Approximate values from a learned model for real and hypothetical materials (not first-principles results)

MgTi5O11 (P-3m1) | ML-r2SCAN+U shifted to the HSE06 gap | static electronic birefringence 0.141
TmOs₂ (Pmc2₁) | ML-r2SCAN meta-GGA | interband imaginary permittivity ε″ at 1.5 eV 37.1